* Ta4VRu5 in P4/mmm: ML-r2SCAN sunlight absorbed by an opaque piece 40.0 %
* Y6Sc3Ga2Cu6Ag4 in Cmcm: ML-r2SCAN sunlight absorbed by an opaque piece 39.9 %
* VSi6Ni2Pd11W in P2/m: ML-r2SCAN sunlight absorbed by an opaque piece 42.0 %
* Ru4InGeN2 in P-6m2: ML-r2SCAN sunlight absorbed by an opaque piece 40.5 %
* Sc3N2WB6 in C2/m: ML-r2SCAN sunlight absorbed by an opaque piece 50.0 %
* Y3AuAl4 in Pmmn: ML-r2SCAN sunlight absorbed by an opaque piece 43.9 %
* Y5Al4Zn in P4/mmm: ML-r2SCAN sunlight absorbed by an opaque piece 42.1 %
* Sc16NiAg4Ir7 in R-3m: ML-r2SCAN sunlight absorbed by an opaque piece 46.0 %
* AgCd in P-421m: ML-r2SCAN sunlight absorbed by an opaque piece 20.7 %
* YPdIn3 in Pbcm: ML-r²SCAN+rVV10 sunlight absorbed by an opaque piece 39.0 %
* W2Rh3Pt3 in Pm: ML-r2SCAN sunlight absorbed by an opaque piece 38.1 %
* Ba2Co4GaLu3 in P-4m2: ML-r2SCAN sunlight absorbed by an opaque piece 46.2 %
* BaCoSnBiPt4 in P21/m: ML-r2SCAN sunlight absorbed by an opaque piece 41.5 %
* ScCo2Ga2B in P4/mmm: ML-r2SCAN sunlight absorbed by an opaque piece 48.5 %
* MnRh2Sr in I4/mmm: ML-r2SCAN sunlight absorbed by an opaque piece 41.3 %
* BaGe3As4Ir6Au3 in I4/mmm: ML-r2SCAN sunlight absorbed by an opaque piece 49.9 %
* MoBe31C16 in I-43m: ML-r2SCAN sunlight absorbed by an opaque piece 69.4 %
* Ta3Mn2Cr3FeReW2 in F-43m: ML-r2SCAN sunlight absorbed by an opaque piece 38.3 %
* CaY5In4 in P4/mmm: ML-r2SCAN sunlight absorbed by an opaque piece 41.1 %
* Rb3Rh11 in Immm: ML-r2SCAN sunlight absorbed by an opaque piece 33.2 %
* La4ZnGeS2 in P1: ML-r²SCAN+rVV10 sunlight absorbed by an opaque piece 55.1 %
* Gd4Si8NiPd3Pt8 in P-3m1: ML-r2SCAN sunlight absorbed by an opaque piece 43.0 %
* RhPdSi2 in Pmc21: ML-r2SCAN sunlight absorbed by an opaque piece 51.7 %
* Ti2CoPd3 in P4/mmm: ML-r2SCAN sunlight absorbed by an opaque piece 40.6 %
* ZrPdPt2Si2 in P-3m1: ML-r2SCAN sunlight absorbed by an opaque piece 44.0 %
* CdZrCuAg in F-43m: ML-r2SCAN sunlight absorbed by an opaque piece 47.8 %
* LaMg2Re2TcGe6 in P6/mmm: ML-r2SCAN sunlight absorbed by an opaque piece 51.0 %
* BaZn2AuSn in I4mm: ML-r2SCAN sunlight absorbed by an opaque piece 41.5 %
* Y6Mg2Cu6Si3Ni2 in Cmmm: ML-r2SCAN sunlight absorbed by an opaque piece 42.4 %
* Zr4MgAgZn2 in R-3m: ML-r2SCAN sunlight absorbed by an opaque piece 43.7 %
* Y3Hf9Au6C4N2 in C2: ML-r2SCAN sunlight absorbed by an opaque piece 48.9 %
* CaCu2Ga4 in C2/m: ML-r2SCAN sunlight absorbed by an opaque piece 30.6 %